Machine-learning estimates, not calculations

## cubic TiW (110) [bcc (110)] on cubic YIr2 (110)
ML-r2SCAN+rVV10 results
work of separation: 4.96 J/m2

## TiSi2 (010) (Cmcm) on cubic HfRu (110)
ML-r2SCAN+rVV10 results
work of separation: 3.99 J/m2

## cubic SrMg (110) on fcc Au (100)
ML-r2SCAN+rVV10 results
work of separation: 2.62 J/m2

## orthorhombic BaAg2 (121) on fcc Cu (100)
ML-r2SCAN+rVV10 results
work of separation: 1.99 J/m2

## tetragonal TiAl3 (112) on hexagonal C (0001)
ML-r2SCAN+rVV10 results
work of separation: 0.33 J/m2

## NiAs-type RhTe (10-10) on tetragonal WSi2 (001)
ML-r2SCAN+rVV10 results
work of separation: 1.76 J/m2

## cubic TmMg (110) on rock-salt ThP (100)
ML-r2SCAN+rVV10 results
work of separation: 1.77 J/m2

## cubic LuMg (100) on orthorhombic V2C (110)
ML-r2SCAN+rVV10 results
work of separation: 3.76 J/m2

## CsCl-type TbZn (100) on cubic CoGa (110)
ML-r2SCAN+rVV10 results
work of separation: 3.06 J/m2

## rhombohedral Ni3C (01-12) on β′-TaRu (101)
ML-r2SCAN+rVV10 results
work of separation: 4.69 J/m2

## antiperovskite Ti3InN (100) on hcp Tl (0001)
ML-r2SCAN+rVV10 results
work of separation: 1.55 J/m2

## tetragonal LaCuOS (102) on cubic KMgF3 (100)
ML-r2SCAN+rVV10 results
work of separation: 0.92 J/m2